| formula | space group | case | functional | remark | result |
|---|---|---|---|---|---|
| Sc6FeGe2 | P-62m, No. 189 | interchange of one Sc atom and one Fe atom, charge: 0 | ML-r²SCAN | - | site-exchange energy for two neighboring atoms 2.03 eV |
| Sc4RuBr6 | Pbam, No. 55 | - | ML-r2SCAN+rVV10 | without LO-TO splitting | highest phonon wavenumber at q = 0 (without LO–TO splitting) 307 cm⁻¹ |
| SnTiTe3 | P-31m, No. 162 | - | ML-r2SCAN+rVV10 | - | ħω_p 1.96 eV |
| (010) MnFeGe2 surface | Imm2, No. 44 | - | ML-r²SCAN | - | surface formation energy 1.11 J/m2 |
| film of SiS2(010) [Ibam] on Cu(111) [Fm-3m] | - | - | ML-r2SCAN+rVV10 | this method failed a lab check | interfacial work of separation 0.69 J/m2 |
| Ba2CrSbO6 | Fm-3m | neutral Sb vacancy, Sb-rich | ML-r2SCAN+rVV10 | - | formation enthalpy 8.25 eV |
| Mn5Au2N8 | Immm, No. 71 | - | ML-r²SCAN | - | bulk modulus B 156 GPa |
| a-SiO2/(Ag,Ho)Ox/a-HfO2 (Ag:Ho = 75:25 in the interlayer) | - | - | ML-r²SCAN | a learned potential made the glass; this method failed a lab check; the HfO2 is largely crystalline | ΔVth -0.878 V |
| caesium antimonide | C2221, No. 20 | - | ML-r2SCAN+rVV10 | - | mh* 2.28 m0 |
| Os(0001) coating on rock salt-type BaO(001) | - | - | ML-r2SCAN+rVV10 with HSE06 band edges | - | Ec − EF at the interface 1.96 eV |
| (012) Ba3BiP4 surface | Immm, No. 71 | - | ML-r2SCAN+rVV10 | - | surface formation energy 0.57 J/m2 |
| TaS2–monolayer WSe2 interface | - | - | ML-r2SCAN+rVV10 | - | work of separation without relaxation 0.35 J/m2 |
| Mg2HgZnO4 | I4/mmm, No. 139 | vacancy on the Hg sublattice, at the defect's most favorable μ limit | ML-r2SCAN with HSE06 band edges | further charges may be stable | energy of defect formation with the Fermi level at the gap centre 1.49 eV |
| (100) Ta3WSe2S6 surface | Imm2, No. 44 | - | ML-r²SCAN | - | surface formation energy 0.22 J/m2 |
| film of TaC(100) [Fm-3m] on SrHfO3(010) [Pnma] | - | - | ML-r2SCAN+rVV10 | this method failed a lab check | interfacial work of separation 2.01 J/m2 |
| (112) MgPdSb surface | Pnma, No. 62 | - | ML-GGA-PBEsol | - | surface formation energy 0.83 J/m2 |
| Ca/β-Ga2O3(-201) interface | - | - | ML-r2SCAN with HSE06 band edges | this method failed a lab check | Ec − EF at the interface -0.29 eV |
| Ba2PtCu2 | R-3m, No. 166 | - | ML-r2SCAN+rVV10 | - | predicted energy gap 0.00 eV |
| Fddd Ag2SO4(001) on R-3c RhF3(01-12) | - | - | ML-r2SCAN+rVV10 with HSE06 band edges | - | valence band offset (Ag2SO4 relative to RhF3) 0.48 eV |
| LaScPd4Zn2 | R-3m, No. 166 | - | ML-r²SCAN | - | predicted energy gap 0.00 eV |
| Ce(111) on SiO2(111) (α-cristobalite structure) | - | - | ML-r2SCAN+rVV10 with HSE06 band edges | - | Ec − EF at the interface 3.27 eV |
| Ga2SbAsO8 | Pnma | - | ML-r²SCAN | - | ε∞ (r2SCAN) 4.12 |
| a-Se0.62Sb0.19Ag0.19 | - | - | ML-r²SCAN | a learned potential made the glass | εs 24.9 |
| (100) KSbTe surface | C2/m, No. 12 | - | ML-RPBE | - | RPBE adsorption energy of C 4.80 eV |